Machine-learning estimates for possibly hypothetical materials:

Task: estimate the ML-r2SCAN+U+rVV10 result for the (001) surface of Ag3NdO6 in C2/m (remark: 4f levels left out).
Answer: E_vac − E_VBM 6.74 eV

Q: What does ML-r2SCAN+rVV10 give for the (010) facet of orthorhombic GaDy4Mg10Na5Te20 in Pmn2_1 (remark: 4f levels left out)?
A: The E_vac − E_VBM is 5.07 eV.

Q: What does ML-r2SCAN+rVV10 give for the (111) facet of orthorhombic BiK5S4 in Pbca?
A: The E_vac − E_VBM is 3.34 eV.

Task: estimate the ML-r2SCAN+rVV10 result for the (10-10) facet of trigonal Al3Mg6Bi2SbSe6 in P31m.
Answer: E_vac − E_VBM 4.94 eV

Q: What does ML-r2SCAN+rVV10 give for the (110) facet of tetragonal AgSmS2 in I4_1md (remark: 4f levels left out)?
A: The E_vac − E_VBM is 5.13 eV.

Q: What does ML-r2SCAN+U give for the (10-12) facet of trigonal NiAs2O6 in P-31m?
A: The E_vac − E_VBM is 7.48 eV.

Q: What does ML-DFT (r2SCAN) give for the (10-14) facet of hexagonal GaInBa2O5 in P6_3/mmc?
A: The E_vac − E_VBM is 4.41 eV.

Task: estimate the ML-r2SCAN+rVV10 result for the (011) facet of triclinic BiNi9Zn3LaBa3S18 in P-1.
Answer: E_vac − E_VBM 4.77 eV

Q: What does ML-DFT (r2SCAN) give for the (311) surface of SrGe(PO4)2 in C2/c?
A: The E_vac − E_VBM is 7.82 eV.

Task: estimate the ML-DFT (r2SCAN) result for the (11-1) surface of C3H12GaP in P21/m.
Answer: E_vac − E_VBM 6.33 eV

Q: What does ML-DFT (r2SCAN) give for the (0001) facet of hexagonal LuCsO2 in P6_3/mmc?
A: The E_vac − E_VBM is 1.72 eV.

Task: estimate the ML-r2SCAN+U result for the (221) facet of cubic UInF6 in Fm-3m.
Answer: E_vac − E_VBM 6.49 eV